Surrogate-model predictions

We ran ML-estimated DFT-HSE06 on a complex of H in an interstitial position and vanadium in an interstitial position in baddeleyite (ZrO2) and found that its Eb for (H_i–vanadium_i) (q = -1) from H_i (q = -1) + vanadium_i (q = 0) (positive means attraction) is 0.52 eV.
When Nb occupying one Hf site adjacent to P at a site normally held by O in m-HfO2 is calculated with estimated HSE06, the binding energy (attraction positive) for Nb_Hf(+1) + P_O(+5) → Nb_Hf–P_O(+6) is -0.78 eV.
When Al-site Br with an adjacent Al vacancy in Al (space group Fm-3m) (fcc) is calculated with ML-estimated r2SCAN, the migration barrier is 0.84 eV.
We ran estimated HSE06 on a missing gallium atom beside tantalum on the gallium site in wurtzite GaN (space group P63mc) and found that its binding energy (positive if they attract) (Fermi level at mid-gap) is 2.56 eV.
When As on C's site next to interstitial Co in C (space group Fd-3m) is calculated with surrogate HSE06 (remark: shallow levels aren't counted), the ε(+2/+1) − E_V is 2.36 eV.
We ran ML-estimated HSE06 on a Cl_O substitution next to a Li atom occupying a Ga site in monoclinic Ga2O3 and found that its binding energy (attraction positive) for Cl_O(+1) + Li_Ga(+1) → Cl_O–Li_Ga(+2) is 0.79 eV.
When Cu_i carrying total charge -1 in La2O3 (hexagonal) is calculated with estimated r2SCAN, the activation energy for migration is 0.74 eV.
We ran estimated HSE06 on a single Bi atom replacing Ge with S substituting for Si as its nearest neighbour in SiGe, ordered as zinc blende (the real alloy is random) and found that its binding energy for Bi_Ge(+1) + S_Si(0) + e⁻ → Bi_Ge–S_Si(0) is 1.02 eV.
We ran surrogate HSE06 on the B_Si-K_Si complex in orthorhombic Si2N2O and found that its charge-conserving binding energy for B_Si(+1) + K_Si(+1) → B_Si–K_Si(+2) is 1.53 eV.
When a complex of substitutional Cl on the O sublattice and an extra, interstitial Fe atom in wurtzite ZnO (space group P63mc) is calculated with estimated HSE06, the fixed-charge binding energy for Cl_O(+1) + Fe_i(+1) → Cl_O–Fe_i(+2) is -0.69 eV.
When S on C's site next to S on C's site in 4H-SiC (space group P63mc) is calculated with ML-estimated HSE06, the energy gain upon S_C(+1) + S_C(+1) → S_C–S_C(+2) is 0.28 eV.
When the complex formed by a vanadium interstitial and a sulfur-for-nitrogen substitution in β-silicon nitride (space group P63/m, hexagonal) is calculated with ML-estimated DFT-HSE06 (remark: shallow levels aren't counted), the transition level above valence band (-1/-2) is 5.14 eV.
When substitutional zirconium on the gallium sublattice paired with an extra, interstitial iron atom in zinc-blende GaAs (space group F-43m) is calculated with surrogate HSE06, the binding energy (positive if they attract) (Zr_Ga(+1) + Fe_i(0) → Zr_Ga–Fe_i(+1)) is 0.16 eV.
When Mg_N with a neighbouring V_N in TaN (WC-type) is calculated with surrogate r2SCAN, the migration barrier is 4.52 eV.
We ran ML-estimated HSE06 on the S_N substitutional defect adjacent to Ca substituting for B in cubic BN and found that its binding energy (positive if they attract) (Fermi level at the valence band's top) is 0.19 eV.
When Zn substituting for Ge beside Cu on the Ge site in diamond-cubic Ge (space group Fd-3m) is calculated with estimated HSE06, the binding energy for Cu_Ge(-1) + Zn_Ge(-2) + h⁺ → Cu_Ge–Zn_Ge(-2) is 0.4 eV.
When mobile interstitial Mn carrying total charge +1 in BAs (zinc-blende) is calculated with ML-estimated HSE06, the kinetic barrier to long-range diffusion is 1.89 eV.
When a nearest-neighbor pair of a N_i interstitial and an extra, interstitial hydrogen atom in crystalline InGaZnO4, with Ga and Zn ordered in rows is calculated with ML-estimated HSE06, the binding energy (positive if they attract) (Fermi level at mid-gap) is 0.46 eV.
We ran ML-estimated HSE06 on a complex of Ge substituting for Hf and a Si atom occupying a Zr site in HfZrO4 (space group Pc) (an ordered alloy) (remark: shallow levels aren't counted) and found that its E_C − ε(+1/0) is 4.59 eV.
We ran estimated HSE06 on Mg on the Al sublattice and the Be_Al substitutional defect side by side in θ-Al2O3 (space group C2/m) (remark: shallow levels aren't counted) and found that its +1/0 thermodynamic level below the CBM is 6.24 eV.
When F atom at an interstitial site in TaC (rock-salt) is calculated with ML-predicted r2SCAN, the migration barrier is 1.15 eV.
We ran ML-estimated r2SCAN on vacancy-mediated barium diffusion in NiSi2 (space group Fm-3m) (fluorite-type, on Ni's site, paired with a vacancy of Ni) and found that its migration barrier is 3.75 eV.
When the H_i defect adjacent to P at a site normally held by O in α-quartz SiO2 is calculated with ML-estimated HSE06, the binding energy (positive if they attract) (P_O(0) + H_i(+1) → P_O–H_i(+1)) is 1.08 eV.
When a single Ga atom replacing Zn in the first coordination shell of an extra F atom between lattice sites in zinc-blende ZnS is calculated with ML-estimated HSE06, the energy gain upon Ga_Zn(+1) + F_i(0) → Ga_Zn–F_i(+1) is 0.13 eV.
We ran surrogate r2SCAN on interstitial indium diffusion in CaF2 (space group Fm-3m) (fluorite-type, charge +3) and found that its hopping barrier for long-range diffusion is 2.29 eV.
We ran estimated HSE06 on Ag occupying one Ga site and interstitial F side by side in zinc-blende GaSb (remark: shallow levels aren't counted) and found that its (0/-1) level measured from the valence band maximum is 0.09 eV.
We ran ML-HSE06 on Be at a site normally held by In adjacent to interstitial Cr in bixbyite In2O3 and found that its binding energy of the neutral pair is 2.94 eV.
We ran ML-predicted HSE06 on the 1NN complex of S on the O sublattice with the Sn-on-Ge substitution in rutile GeO2 (remark: shallow levels aren't counted) and found that its position of the +2/0 level above the VBM is 0.88 eV.
We ran ML-predicted HSE06 on W substituting for Si next to Y substituting for Si in hafnon, HfSiO4 and found that its energy lowering upon pairing, W_Si(-3) + Y_Si(-1) → W_Si–Y_Si(-4) is -0.72 eV.
When the nearest-neighbour configuration of an interstitial Mn atom and an extra Ni atom between lattice sites in diamond cubic Si (space group Fd-3m) is calculated with ML-predicted HSE06, the binding energy at E_F = the conduction band's bottom is 0.34 eV.